- In3Hf on amorphous Al2O3: ML-r²SCAN (remark: a learned potential made the glass) unrelaxed interfacial separation energy per unit area 0.63 J m⁻²
- Tl3Bi3US8 (space group R-3m, No. 166): ML-r²SCAN+rVV10 ΔHf -0.72 eV per atom
- rutile RuO2(110) on trigonal La2O2S(0001): ML-r²SCAN+rVV10 with HSE06 band edges (remark: this method failed a lab check) φBn 2.87 eV
- NaSiO2 (space group P2/m, No. 10): ML-r²SCAN ΔHf -2.42 eV per atom
- KMgAg3SeF10 (space group Cmmm, No. 65): ML-r²SCAN (remark: without LO-TO splitting) ω_max(Γ) 532 cm^-1
- PdGa8Al2 (space group C2/m, No. 12): ML-r²SCAN shear modulus 20.3 GPa
- Au4Ga2Sn5 (space group C2/m, No. 12): ML-r²SCAN estimated band gap 0.00 eV
- CuAu(101) on MoN(10−10) (δ-MoN structure): ML-r²SCAN+rVV10 (remark: this method failed a lab check) interface separation energy 1.97 J m⁻²
- amorphous Ge0.39Te0.23Se0.21As0.17: ML-r²SCAN+D3 (remark: a learned potential made the glass) ΔE_form 0.01 eV per atom
- Nb(110) on CdF2(110) (fluorite structure): ML-r²SCAN+rVV10 with HSE06 band edges φBn -0.04 eV
- melilite-type Ba2CoSi2O7, neutral Si vacancy (V_Si), Si-rich conditions: ML-r²SCAN+U formation enthalpy 11.46 eV
- Sc3MnRh3O11 (space group R-3, No. 148): ML-r²SCAN ΔHf -2.30 eV per atom
- amorphous Se0.45S0.21W0.19Te0.15: ML-r²SCAN with HSE06's shift (remark: a learned potential made the glass; this method failed a lab check) estimated Tauc gap 1.36 eV
- fcc Ac(111) grown on trigonal MgBr2(0001): ML-r²SCAN+rVV10 (remark: this method failed a lab check) work of separation per unit area 0.21 J m⁻²
- amorphous Al60Si33Hf7 oxide: ML-r²SCAN (remark: a learned potential made the glass) static relative permittivity εr 7.31
- Nb3B3P (space group Cmcm, No. 63): ML-GGA-PBEsol room-temperature resistivity 23.0 uOhm cm